ML-r²SCAN predicts that Ru2Ba6Fe in C2/m has a resistivity times mean free path along worst axis of 72 ×10⁻¹⁶ Ω m². ML-r²SCAN predicts that ScNi2Si in Cm, no. 8 has a resistivity times mean free path along worst axis of 36.4 ×10⁻¹⁶ Ω m². ML-r²SCAN gives BaNiZn4 in Amm2, no. 38 a resistivity times mean free path along worst axis of 25.0 ×10⁻¹⁶ Ω m². ML-r²SCAN predicts that La4CoAg3 in P4/mmm, no. 123 has a resistivity times mean free path along worst axis of 24.4 ×10⁻¹⁶ Ω m².